{"compound": "amorphous Ag39Te52S9", "method": "ML-r²SCAN+rVV10", "remark": "a learned potential made the glass", "mass density [g cm⁻³]": 6.98}